Estimates from a network trained on simulations for materials that may not exist (not first-principles results).

With ML-r2SCAN+rVV10, we obtain for Na (110) deposited on Sn-terminated CaSnO3 (010) (orthorhombic perovskite structure) (remark: this method failed a lab check) a work of separation of 1.62 J/m2. With ML-r2SCAN+rVV10, we obtain for Ag (111) deposited on YTaO4 (−111) (M′-fergusonite structure) (remark: this method failed a lab check) a work of separation of 0.60 J/m2.